Learned estimates of DFT results for real and hypothetical materials

crystal	symmetry	functional	Debye temperature [K]
MgRh5Ni4	P4/mmm	ML-r2SCAN	435
ZrP2Se7	Fddd	ML-r2SCAN+rVV10	176
Sc5PSe4	I4/mmm	ML-r2SCAN	403
Sr2IrN2	I4/mmm	ML-r2SCAN	304